Surrogate-model predictions

Task: estimate the surrogate r2SCAN+rVV10 result for LaCuOSe(101) on Sr2Ge(010).
Answer: work of separation 1.3 J/m²

Q: What does surrogate r2SCAN+rVV10 give for Ta(100) on Ca(111)?
A: The work of separation is 1.9 J/m².

Q: What does surrogate r2SCAN+rVV10 give for Im-3m W(110) on Pca21 CoAsS(010) (remark: this method failed a lab check: work of separation)?
A: The work of separation is 2.9 J/m².

Task: estimate the surrogate r2SCAN+rVV10 result for Ti(10-11) on NbIr3(110).
Answer: work of separation 6.3 J/m²

Task: estimate the surrogate r2SCAN+rVV10 result for In(001) on Pd2Ge(10-10).
Answer: work of separation 2.1 J/m²

Task: estimate the surrogate r2SCAN+rVV10 result for InP(100) on ZnRh2O4(100).
Answer: work of separation 3.2 J/m²

Q: What does surrogate r2SCAN+rVV10 give for ScAl3(111) on Co2MnSn(111)?
A: The work of separation is 3.9 J/m².

Task: estimate the surrogate r2SCAN+rVV10 result for I4/mmm Y2BiO2(001) on P-31m SrSb2O6(10-12) (remark: this method failed a lab check: work of separation).
Answer: work of separation 3.4 J/m²

Task: estimate the surrogate r2SCAN+rVV10 result for TaN(11-20) [P-62m] on GaSb(100) (remark: this method failed a lab check: work of separation).
Answer: work of separation 1.1 J/m²

Q: What does surrogate r2SCAN+rVV10 give for Ti2N(111) on Ni3Ge(100)?
A: The work of separation is 5 J/m².

Q: What does surrogate r2SCAN+rVV10 give for Ag(100) on BaMg2Bi2(0001) (remark: this method failed a lab check: work of separation)?
A: The work of separation is 1.2 J/m².

Q: What does surrogate r2SCAN+rVV10 give for Pm-3m BaNbO3(110) on Im-3m Fe(110)?
A: The work of separation is 2.1 J/m².